A fitted model's guesses for possibly hypothetical materials

With ML-hybrid DFT (HSE06), we obtain for TmTaO4 (No. 2) (remark: 4f levels left out) a predicted band gap with spin-orbit coupling of 5.6 eV.
With ML-DFT (r2SCAN), we obtain for Sc2RuCo3Si4 (P-4m2) an absorption of a small sphere in water (700 to 1350 nm) of 6.7 μm²/μm³.
Calculations on Ca2AgZn7 (No. 115) with ML-DFT (r2SCAN) yield a reflectance (550 nm) of 82 %.
With ML-DFT (r2SCAN), we obtain for amorphous molybdenum-boron-hydrogen (40 at.% Mo, 27 at.% B and 33 at.% H) (remark: a learned potential made the glass) a mean bond length of 2.34 Å.